# Approximate values from a learned model for possibly hypothetical materials

junction between LaSc0.25Lu0.75O3 and BaHf0.75Sn0.25O3, strained to NdScO3 (001) | an ML model of a dielectric-dependent hybrid + SOC (remark: this method failed a lab check) | ΔEv (first layer relative to the second layer) 0.99 eV
junction between SrTiO3 and La0.5Y0.5ScO3, strained to LaScO3 (001) | an ML model of a dielectric-dependent hybrid + SOC (remark: this method failed a lab check) | ΔEv (first layer relative to the second layer) 0.47 eV